Compound & Symmetry & Case & Method & Result \\
\hline
C2Ni3Pt5 & Ibam & (010) surface & ML-RPBE & adsorption energy of H by RPBE -0.37 eV \\
Ru$_{3}$Te$_{5}$ & Cm & (001) facet & ML-RPBE & adsorption energy of OH by RPBE 0.54 eV \\
Tb$_{2}$OSeI$_{2}$ & P6$_{3}$/m & (10$\bar{1}$1) facet & ML-r²SCAN & adsorption energy of N by r2SCAN 1.53 eV \\
YCu3Ga2 & Cmmm & (110) surface & an ML model of the study of adsorption in HSE06+D4 (starting from r²SCAN's structures) & adsorption energy of F by HSE06+D4 -2.20 eV \\
BiAgPd$_{2}$ & Pmma & (001) facet & ML-RPBE & adsorption energy of H by RPBE 0.07 eV \\
Zr$_{2}$N & P$\bar{3}$m1 & (11$\bar{2}$0) facet & an ML model of the study of adsorption in HSE06 (starting from r²SCAN's structures) & adsorption energy of S by HSE06 -3.77 eV \\
La3TiGe12 & P4/mmm & (111) surface & ML-RPBE & adsorption energy of N by RPBE 0.06 eV \\
Cu$_{9}$Ti$_{3}$Ca$_{4}$Ba$_{2}$ & R$\bar{3}$m & (10$\bar{1}$1) facet & ML-RPBE & adsorption energy of N by RPBE -1.56 eV \\
TlYSr & P$\bar{6}$2m & (11$\bar{2}$1) facet & an ML model of the study of adsorption in HSE06 (starting from r²SCAN's structures) & adsorption energy of O by HSE06 -3.19 eV \\
Al$_{3}$TaS$_{12}$ & P4/mmm & (113) facet & an ML model of the study of adsorption in HSE06 (starting from r²SCAN's structures) & adsorption energy of H by HSE06 -0.19 eV \\
InScB$_{2}$O$_{6}$ & P$\bar{3}$m1 & (10$\bar{1}$0) facet & an ML model of the study of adsorption in HSE06 (starting from r²SCAN's structures) & adsorption energy of F by HSE06 1.62 eV \\
InZnCa$_{2}$ & Amm2 & (001) facet & ML-RPBE & adsorption energy of OH by RPBE -1.76 eV \\
Zr3Cu2AlN & Fd-3m & (211) surface & an ML model of the study of adsorption in HSE06+D4 (starting from r²SCAN+rVV10's structures) & adsorption energy of CO by HSE06+D4 -3.23 eV \\
Ba2In3Sn4 & Cmce & (130) surface & ML-RPBE & adsorption energy of CH3 by RPBE 0.89 eV \\
Au$_{3}$AgPd$_{4}$ & I4/mmm & (107) facet & ML-RPBE & adsorption energy of H by RPBE -0.33 eV \\
Y3AuZn2 & P4/mmm & (111) surface & an ML model of the study of adsorption in HSE06 (starting from r²SCAN+rVV10's structures) & adsorption energy of CO by HSE06 -1.69 eV \\